Values estimated by a neural network for real and hypothetical materials (not first-principles results):

With ML-r2SCAN, we obtain for amorphous La87Zn13 oxide (remark: a learned potential made the glass) a static dielectric constant of 26.
Calculations on amorphous La43Zn31Ca26 oxide with ML-r2SCAN (remark: a learned potential made the glass) yield a static dielectric constant of 19.
Calculations on amorphous Si64Hf19Sr17 oxynitride with 32% N with ML-r2SCAN (remark: a learned potential made the glass) yield a static dielectric constant of 10.
With ML-r2SCAN, we obtain for glassy Al0.71Hf0.15Ti0.14O1.65 (remark: a learned potential made the glass) a static dielectric constant of 12.
With ML-r2SCAN, we obtain for glassy Y0.49Ti0.35Se0.16 (remark: a learned potential made the glass) a static dielectric constant of 17.
Calculations on glassy boron silicon oxynitride (B0.69Si0.31O0.862N0.528) with ML-r2SCAN (remark: a learned potential made the glass) yield a static dielectric constant of 4.4.
Calculations on amorphous Ge73Se27 with ML-r2SCAN (remark: a learned potential made the glass) yield a static dielectric constant of 22.
Calculations on amorphous Ge20S33Si41Te6 with ML-r2SCAN (remark: a learned potential made the glass) yield a static dielectric constant of 12.
Calculations on amorphous Te47Nb37Ge16 oxide with ML-r2SCAN (remark: a learned potential made the glass) yield a static dielectric constant of 21.
With ML-r2SCAN, we obtain for glassy Zn0.5Zr0.34Hf0.16O1.5 (remark: a learned potential made the glass) a static dielectric constant of 19.
Calculations on non-crystalline AlSiBiOxNy (Al:Si:Bi = 52:38:10, O:N = 61:39) with ML-r2SCAN (remark: a learned potential made the glass) yield a static dielectric constant of 10.
Calculations on glassy Hf0.77La0.15Zr0.08Ox with ML-r2SCAN (remark: a learned potential made the glass) yield a static dielectric constant of 20.
With ML-r2SCAN, we obtain for glassy Ta0.72Ti0.25W0.03O2.39 (remark: a learned potential made the glass) a static dielectric constant of 21.
With ML-r2SCAN, we obtain for glassy Ag0.4Te0.33Se0.27 (remark: a learned potential made the glass) a static dielectric constant of 27.
With ML-r2SCAN, we obtain for glassy Ge0.53Se0.24Te0.23 (remark: a learned potential made the glass) a static dielectric constant of 26.
With ML-r2SCAN, we obtain for glassy B0.53N0.47 (density 2.151 g/cm³) (remark: a learned potential made the glass) a static dielectric constant of 6.5.